Calculated results with some random noise added

compound, symmetry, system, functional, remark, result
polar orthorhombic hafnia, "Pca2_1, No. 29", F on the O site adjacent to Zr on the Hf site (F_O–Zr_Hf), approximate HSE06, -, "pairing energy (Fermi level at the host's own trapped hole's level, energy cost of separating the pair) -0.04 eV"
α-aluminum oxide, -, C on the Al site adjacent to Zr on the Al site (C_Al–Zr_Al), approximate HSE06, C_Al–Zr_Al(-2) has rearranged away from the named sites; the host may rearrange around C_Al–Zr_Al(-2); the host may rearrange around C_Al(-3), "pairing energy ((C_Al–Zr_Al)²⁻ from C_Al³⁻ + Zr_Al¹⁺, energy cost of separating the pair) 2.87 eV"
4H-silicon carbide, -, "diffusion of the B_Si-V_Si complex, q=-2, unpaired electrons: 3", approximate r2SCAN, -, migration energy for two-dimensional diffusion in the (0 0 1) plane 3.11 eV
monoclinic HfZrO4 (HZO), "Pc, No. 7", "Ga on the Hf site adjacent to Y on the Hf site (Ga_Hf–Y_Hf), chemically ordered alloy", approximate HSE06, -, "pairing energy ((Ga_Hf–Y_Hf)¹⁻ from Ga_Hf⁰ + Y_Hf¹⁻, energy cost of separating the pair) -0.06 eV"